| compound | functional | remark | result |
|---|---|---|---|
| rhombohedral iridium trifluoride (01$\bar{1}$2) on cubic yttrium dititanate (100) | ML-r2SCAN+rVV10 with HSE06 band edges | - | valence band offset (IrF$_{3}$ relative to Y$_{2}$Ti$_{2}$O$_{7}$) 1.3 eV |
| R-3c LaAlO3(01-12) on Ibam SiS2(010) | ML-r2SCAN+rVV10 with HSE06 band edges | - | valence band offset (LaAlO$_{3}$ relative to SiS$_{2}$) 1.4 eV |
| P4/nmm PrOI(001) on Fm-3m SrO(100), fit 2 | ML-r2SCAN+rVV10 with HSE06 band edges | 4f levels left out | valence band offset (PrOI relative to SrO) -2.0 eV |
| cubic beryllium selenide (110) on orthorhombic disilicon dinitride oxide (010) | ML-r2SCAN+rVV10 with HSE06 band edges | - | valence band offset (BeSe relative to Si$_{2}$N$_{2}$O) 1.2 eV |
| orthorhombic sodium pentasulfide (110) on cubic aluminum arsenide (110) | ML-r2SCAN+rVV10 with HSE06 band edges | - | valence band offset (Na$_{2}$S$_{5}$ relative to AlAs) -0.8 eV |
| trigonal lanthanum oxide (0001) on orthorhombic iron diselenide (101) | ML-r2SCAN+rVV10 with HSE06 band edges | - | valence band offset (La$_{2}$O$_{3}$ relative to FeSe$_{2}$) -1.6 eV |
| F-43m GaN(110) on I-42d CuGaS2(110) | ML-r2SCAN+rVV10 with HSE06 band edges | - | valence band offset (GaN relative to CuGaS$_{2}$) -1.1 eV |
| tetragonal Bi$_{2}$OS$_{2}$ (001) on trigonal magnesium bromide (0001) | ML-r2SCAN+rVV10 with HSE06 band edges | - | valence band offset (Bi$_{2}$OS$_{2}$ relative to MgBr$_{2}$) 2.5 eV |
| orthorhombic ruthenium diantimonide (010) on hexagonal tungsten diselenide (0001) | ML-r2SCAN+rVV10 with HSE06 band edges | - | valence band offset (RuSb$_{2}$ relative to WSe$_{2}$) -0.1 eV |
| Fm-3m KF(100) on C2/m Gd3BiO3(100) | ML-r2SCAN+rVV10 with HSE06 band edges | 4f levels left out | valence band offset (KF relative to Gd$_{3}$BiO$_{3}$) -7.2 eV |
| rhombohedral NaTmS$_{2}$ (0001) on monoclinic Ba$_{3}$As$_{14}$ (010) | ML-r2SCAN+rVV10 with HSE06 band edges | 4f levels left out | valence band offset (NaTmS$_{2}$ relative to Ba$_{3}$As$_{14}$) 0.2 eV |
| Fm-3m PbS(111) on Imma Zn2SnO4(101) [spinel (111)] | ML-r2SCAN+rVV10 with HSE06 band edges | - | valence band offset (PbS relative to Zn$_{2}$SnO$_{4}$) 2.4 eV |
| cubic magnesium silicide (111) on cubic aluminum phosphide (111)B, lattice match 2 | ML-r2SCAN+rVV10 with HSE06 band edges | - | valence band offset (Mg$_{2}$Si relative to AlP) 1.1 eV |
| Fd-3m ZnRh2O4(110) on P63/mmc AgCoO2(10-10) | ML-r2SCAN+rVV10 with HSE06 band edges | - | valence band offset (ZnRh$_{2}$O$_{4}$ relative to AgCoO$_{2}$) 0.3 eV |
| C2/c CaAl4O7(100) on P3221 SiO2(01-11) | ML-r2SCAN+rVV10 with HSE06 band edges | - | valence band offset (CaAl$_{4}$O$_{7}$ relative to SiO$_{2}$) 1.2 eV |
| rhombohedral barium hexafluorostannate (11$\bar{2}$0) on trigonal CaZn$_{2}$As$_{2}$ (0001) | ML-r2SCAN+rVV10 with HSE06 band edges | - | valence band offset (BaSnF$_{6}$ relative to CaZn$_{2}$As$_{2}$) -6.9 eV |
| cubic potassium zinc fluoride (100) on orthorhombic tantalum(V) nitride (110) | ML-r2SCAN+rVV10 with HSE06 band edges | - | valence band offset (KZnF$_{3}$ relative to Ta$_{3}$N$_{5}$) -2.9 eV |
| orthorhombic calcium hydride (001) on cubic barium stannate (100) | ML-r2SCAN+rVV10 with HSE06 band edges | - | valence band offset (CaH$_{2}$ relative to BaSnO$_{3}$) 1.2 eV |
| Fd-3m Si(110) on I-43d Bi4Ge3O12(100) | ML-r2SCAN+rVV10 with HSE06 band edges | - | valence band offset (Si relative to Bi$_{4}$Ge$_{3}$O$_{12}$) 2.3 eV |
| cubic scandium oxide (100) on tetragonal Ba$_{2}$ZnN$_{2}$ (110) | ML-r2SCAN+rVV10 with HSE06 band edges | - | valence band offset (Sc$_{2}$O$_{3}$ relative to Ba$_{2}$ZnN$_{2}$) -2.8 eV |
| Cm AlGa3N4(010) [wurtzite (11-20)] on P41212 TeO2(110) | ML-r2SCAN+rVV10 with HSE06 band edges | - | valence band offset (AlGa$_{3}$N$_{4}$ relative to TeO$_{2}$) 0.6 eV |
| cubic potassium tantalate (100) on trigonal Ag$_{2}$BaS$_{2}$ (10$\bar{1}$1) | ML-r2SCAN+rVV10 with HSE06 band edges | - | valence band offset (KTaO$_{3}$ relative to Ag$_{2}$BaS$_{2}$) -2.2 eV |
| F-43m ZnS(110) on Cccm SrGa2Te4(010) | ML-r2SCAN+rVV10 with HSE06 band edges | - | valence band offset (ZnS relative to SrGa$_{2}$Te$_{4}$) -1.5 eV |
| orthorhombic bismuth indate (100) on orthorhombic Ba$_{3}$GeO (010) | ML-r2SCAN+rVV10 with HSE06 band edges | - | valence band offset (BiInO$_{3}$ relative to Ba$_{3}$GeO) -2.7 eV |